Predictions of a model fitted to DFT (not calculations):

We ran ML-DFT (r2SCAN) on intermetallic TiNiPd2 (Pmmm) and found that its Drude plasma frequency is 2.75 eV.
We ran ML-DFT (r2SCAN) on BaSbAl3 (I4mm) and found that its E_f is -0.42 eV per atom.
When a film of platinum (001) on rock salt-structured potassium bromide (001) is calculated with ML-r2SCAN+rVV10 with HSE06 band edges, the ΦBn is 2.69 eV.
We ran ML-DFT (r2SCAN) on intermetallic Pd12Au5 (R-3m) and found that its estimated band gap is 0.00 eV.
We ran ML-r2SCAN+rVV10 on Zn2P2H10C15 (Pmma) and found that its mh* is 1.57 m0.
We ran ML-r2SCAN+rVV10 on a film of iridium (001) on MoSi-terminated A15-structured trimolybdenum silicide (001) (remark: this method failed a lab check) and found that its W_sep is 5.38 J m⁻².
When the (210) surface of CuNiSn (F-43m) is calculated with ML-DFT (r2SCAN), the specific surface energy is 1.28 J m⁻².
When BiTePSe2S (P1) is calculated with ML-r2SCAN+rVV10, the mh* is 0.81 m0.